# Estimates from a network trained on simulations for possibly hypothetical materials

[ML-DFT (r2SCAN)] Ba1 Mg14 O16 Zn1 (space group P4/mmm): strongest IR peak position = 309 cm^-1
[ML-r2SCAN+rVV10 shifted to the HSE06 gap] MgGaAlSSe3 (space group P1): direct absorption coefficient at 589 nm = 0.0 per μm
[ML-DFT (r2SCAN)] C4 Ga4 Nd1 Pr8 Y3 (space group P4mm) (remark: probably metallic, and in good metals electrons carry most of the heat): glass limit of κ_lat = 0.607 W/(m·K)
[ML-DFT (r2SCAN)] K2TiSi6O15 (space group Cc): hole mass parallel to the c-axis = 4.6 m₀
[ML-DFT (r2SCAN)] Ca1 Na1 P1 (space group F-43m): Young's modulus = 58 GPa
[ML-DFT (r2SCAN)] BaMg2PdNi (space group I4mm): R at λ = 650 nm = 60.7 %
[ML-r2SCAN+rVV10] Sn(110) [I41/amd] deposited on Nb3Au(100) [Pm-3n]: work function of the film minus that of the substrate = 0.39 eV
[ML-r2SCAN+rVV10] P63/mmc Hf3Al3C5(0001) on Fm-3m Cu(100): work function of the film minus that of the substrate = -1.52 eV